At the ML-r2SCAN+rVV10 level, X1 oxyorthosilicate-type La<sub>2</sub>SiO<sub>5</sub>(−101) with a Rh(111) overlayer (remark: this method failed a lab check) shows an ideal work of separation of 1.24 J m⁻².

At the ML-r2SCAN+rVV10 level, Fr<sub>6</sub>PuRu<sub>3</sub>SBr<sub>19</sub> [P2<sub>1</sub>/c, no. 14] shows a CBM effective mass of 19.6 m_0.

At the ML-r2SCAN with HSE06 band edges level, Y3Ge5 on diamond(001) (remark: this method failed a lab check) shows an n-type SBH of 4.40 eV.

At the ML-r2SCAN+rVV10 level, Na5SnP3 [P3m1] shows a CBM effective mass of 0.238 m_0.

According to ML-DFT (r2SCAN), Ta<sub>6</sub>Ge<sub>2</sub>O<sub>11</sub> [R-3m, no. 166] has a formation energy of -2.36 eV/atom.

According to ML-hybrid DFT (HSE06), RaSr3OTe3 [P4/nmm] has an estimated band-gap energy of 2.37 eV.

At the ML-r2SCAN+rVV10 with HSE06 band edges level, the tetragonal Mo<sub>2</sub>N(001)/cubic Li<sub>3</sub>Sb(111) contact, coincidence cell 3 (remark: this method failed a lab check) shows an n-type SBH of 0.46 eV.

At the ML-r2SCAN, quasi-harmonic to first order level, rhodium cadmium germanide (Rh<sub>2</sub>CdGe) [P4/mmm, no. 123] shows a r²SCAN orientation-averaged coefficient of linear thermal expansion at room temperature of 13.0 ×10⁻⁶ K⁻¹.

According to ML-r2SCAN+rVV10, amorphous 96.4MgO·3.6P<sub>2</sub>O<sub>5</sub> (remark: a learned potential made the glass) has a formation energy per atom (E<sub>form</sub>) of -2.85 eV/atom.

According to ML-r2SCAN+rVV10, P3221 SiO2(10-10) on C2/m AlNbO4(20-1), fit 3 (remark: this method failed a lab check) has an ideal work of separation of 1.84 J m⁻².

At the ML-r2SCAN+D3 level, amorphous Si<sub>6</sub>Sb<sub>6</sub>Te<sub>88</sub> (remark: a learned potential made the glass) shows an estimated electronic gap not counting tail states of 0.89 eV.

At the ML-r2SCAN+rVV10 with HSE06 band edges level, tellurium on the calcium site (Te<sub>Ca</sub>) in calcium telluride (CaTe<sub>2</sub>) [Pnnm, no. 58] (remark: further charges may be stable) shows a (0/-1) CTL above the VBM of 0.99 eV.

According to ML-r2SCAN+rVV10, the In-Ga-Pd compound InGaPd<sub>2</sub> [P-4m2, no. 115] (remark: without LO-TO splitting) has a highest-frequency Γ mode without LO–TO splitting of 198 cm⁻¹.

According to ML-DFT (r2SCAN), a dilute Sb solute in Ti [P63/mmc] has an enthalpy of solution from the pure element of -1.33 eV.

At the ML model of a dielectric-dependent hybrid + spin-orbit coupling level, the PbHf<sub>0.25</sub>Ti<sub>0.75</sub>O<sub>3</sub>/SrTiO<sub>3</sub> heterojunction (substrate: CaHfO<sub>3</sub>(001)) (remark: this method failed a lab check) shows a conduction-band edge of the second layer above that of the first layer of 0.18 eV.

At the ML-DFT (r2SCAN) level, the Cd impurity in Ir at T = 800 K shows a Gibbs free energy of grain boundary segregation of -0.79 eV.

According to ML-r2SCAN+rVV10, rock salt-type NbN(110) with an Al(111) overlayer (remark: this method failed a lab check) has an ideal work of separation of 2.90 J m⁻².

According to ML-DFT (r2SCAN), a (10-10) slab of Ca-Pt-Al compound CaPt<sub>2</sub>Al<sub>3</sub> [P6/mmm, no. 191] has a r²SCAN ΔE<sub>ads</sub>(H) of -0.65 eV.

At the ML-DFT (r2SCAN) level, the (001) surface of SrCd2As2 [Pnma] shows an E<sub>vac</sub> − E<sub>VBM</sub> of 3.98 eV.

At the ML-DFT (r2SCAN) level, Bi5GeTe4 [I4/m] (remark: without LO-TO splitting) shows a highest-frequency Γ mode without LO–TO splitting of 137 cm⁻¹.

At the ML model of a learned potential level, amorphous Si<sub>0.77</sub>Sr<sub>0.14</sub>Mg<sub>0.09</sub>O<sub>1.469</sub>N<sub>0.2</sub> shows a ρ<sub>mass</sub> of 2.75 g cm⁻³.

At the ML-r2SCAN+U level, PaNb<sub>3</sub>V<sub>4</sub>In<sub>4</sub>O<sub>24</sub> [C2, no. 5] shows a formation energy of -2.60 eV/atom.

At the ML-hybrid DFT (HSE06) level, a samarium dopant on a bismuth site (Sm<sub>Bi</sub>) in BiRhTi<sub>4</sub>Sn<sub>14</sub>O<sub>40</sub> [P1, no. 1] (remark: further charges may be stable; 4f levels left out) shows a (+1/0) CTL above the VBM of 0.40 eV.

According to ML-r2SCAN+rVV10, chromium titanium tungsten oxide (Cr<sub>3</sub>Ti<sub>2</sub>WO<sub>16</sub>) [P6<sub>3</sub>mc, no. 186] has a formation energy of -2.26 eV/atom.